ML-HSE06 gives BaLa4Si3O13 (P6_3) an estimated bandgap energy of 6.4 eV.
ML-r2SCAN gives the interface between Y3Hf and a-Al2O3 (remark: a learned potential made the glass) a rigid work of separation of 4.0 J/m^2.
ML-r2SCAN predicts that an amorphous SiO2/HfO2 stack with an oxide layer whose cations are 50% dysprosium and 50% sodium (remark: a learned potential made the glass; this method failed a lab check; the HfO2 is largely crystalline) has a change in threshold voltage of -1.08 V.
ML-r2SCAN gives amorphous HfZrYOx (Hf:Zr:Y = 68:23:9) (remark: a learned potential made the glass) an εs of 20.
ML-r2SCAN gives a RhIn contact to InGaP2(110) an energy per unit interface area of 0.6 J/m^2.
ML-r2SCAN predicts that the ScIn3Se6 (20-1) surface (P2/m) has a surface energy of 0.2 J/m^2.
ML-r2SCAN with HSE06 band edges gives a Sr-for-Ba substitution in BaLaAlO4 (P1) (remark: further charges may be stable) a charge-state transition level (+1/0) referenced to the VBM of 0.8 eV.
ML-r2SCAN gives the ScPtSi (101) surface (Pnma) an electron work function of 3.6 eV.
ML-r2SCAN predicts that ZrNbRu2 (Fm-3m) has a Drude plasma energy ħΩ_p of 4.8 eV.
ML-r2SCAN+rVV10 gives a ThN(100) [Fm-3m]/Bi2TeO6(010) [Cmce] junction (remark: this method failed a lab check) a work of separation W_sep of 4.3 J/m^2.
ML-r2SCAN gives La5Y4Sc5InRu4 (I4mm) a compression modulus of 51 GPa.
ML-HSE06 predicts that SrAcZrInO6 (P6_3cm) has an estimated bandgap energy of 4.6 eV.
ML-r2SCAN gives ZnGa2GeN4 (Pc) a total (electronic + ionic) dielectric constant of 10.
ML-r2SCAN gives RbInCr2O8 (C2/m) an estimated bandgap energy of 2.8 eV.
ML-HSE06 gives melilite-type Ca2MgGe2O7 an E_form of -2.4 eV/atom.
ML-r2SCAN gives Ca4HfAg2GeAs4O19 (Pnnm) (at 300 K) a lattice thermal conductivity κ_pure of isotopically pure material of 1.1 W/(m·K).
ML-r2SCAN+rVV10 with HSE06 band edges predicts that LaS(100) [Fm-3m] on top of ThOS(001) [P4/nmm] (remark: this method failed a lab check) has an n-SBH of -0.4 eV.
ML-r2SCAN gives amorphous Si0.367B0.633:H (51 at.% H, 2.379 g/cm3) (remark: a learned potential made the glass) an εs of 12.
ML-r2SCAN+rVV10 gives amorphous Al77Ca11Ge12 oxide (remark: a learned potential made the glass) a mass density (ρ) of 3.3 g/cm^3.
ML-r2SCAN predicts that BaIn2O(BO3)2 (I-4m2) has a hole eff. mass of 6 m_e.
ML-r2SCAN with HSE06 band edges predicts that Mg on Y's site in YMg2NbN4 (Pmn21) (remark: further charges may be stable) has a charge-state transition level (0/−1) referenced to the VBM of 0.6 eV.
ML-r2SCAN predicts that the Ir host with Sb solute at T = 650 K has a ΔG_seg (bulk → GB) of -1.0 eV.
ML-r2SCAN gives amorphous Ge–Se–S (12 at.% Ge, 63 at.% Se and 25 at.% S) (remark: a learned potential made the glass) an εs of 6.8.
an ML model of a learned potential gives amorphous Ge–As–Sb–Te (44 at.% Ge, 4 at.% As, 20 at.% Sb and 32 at.% Te) a mass density (ρ) of 5.5 g/cm^3.